| Crystal | Space group | System | Theory | Remark | Result |
|---|---|---|---|---|---|
| amorphous Ge–Te–Se–S (21 at.% Ge, 37 at.% Te, 27 at.% Se and 15 at.% S) | - | - | ML-r2SCAN with HSE06's shift | a learned potential made the glass; this method failed a lab check | estimated Tauc gap 1.03 eV |
| Re in Al at 850 K | - | - | ML-r2SCAN meta-GGA | - | free energy of segregation to grain boundaries -0.29 eV |
| Zn0.5625Mg0.4375Se/MgS on GaAs(110) | - | - | ML-HSE06+SOC | this method failed a lab check | electron barrier from the first layer into the second 0.41 eV |
| gallium orthotantalate (GaTaO4) | C2/m, monoclinic | - | ML-r2SCAN meta-GGA | - | hole mass 4.2 m_e |
| Ac2CrSbO7 | Imma, orthorhombic | (001)-oriented surface | ML-r2SCAN meta-GGA | - | surface energy 1.32 J/m² |
| Au12O15N2 | R32 | - | ML-r2SCAN, quasi-harmonic to first order | - | mean linear thermal expansion at 300 K by r2SCAN 7.8 10⁻⁶/K |
| Cd4Te3Se | P-43m | Li on Cd's site | ML-DD-RSH-CAM | further charges may be stable | transition level above valence band (0/-1) 0.08 eV |
| Ge2Ta2O9 | C2/c, monoclinic | - | ML-r2SCAN meta-GGA | - | formation energy -2.46 eV per atom |
| NaPO3 | P-1 | N on O's site | ML-HSE06 hybrid DFT | further charges may be stable | transition level above valence band (0/-1) 2.48 eV |
| In0.3125Al0.6875As0.25P0.75/GaAs0.375P0.625 on GaAs(001) | - | - | ML-HSE06+SOC | this method failed a lab check | electron barrier from the first layer into the second 0.14 eV |
| SrFeSi2O6 | C2/c | - | ML-r2SCAN+U+rVV10 | - | bulk modulus 113 GPa |
| NaAlP2S6 | P-31c, trigonal | P vacancy (VP) | ML-HSE06 hybrid DFT | further charges may be stable | transition level above valence band (0/-1) 2.20 eV |
| GaP0.375Sb0.625/GaP0.5625Sb0.4375 on In0.3Ga0.7As(001) | - | - | ML-HSE06+SOC | this method failed a lab check | electron barrier from the first layer into the second 0.00 eV |
| PuAl2V2Te7 | P-3m1, trigonal | - | ML-r2SCAN+rVV10 | - | formation energy -0.70 eV per atom |
| ordered Hg0.125Cd0.875Se | F-43m, cubic | Se self-interstitial (Se(i)) | ML-HSE06 hybrid DFT | further charges may be stable | transition level above valence band (+1/0) 0.36 eV |
| BiPdRuO5 | P21/m, monoclinic | - | ML-r2SCAN meta-GGA | - | estimated band gap 0.00 eV |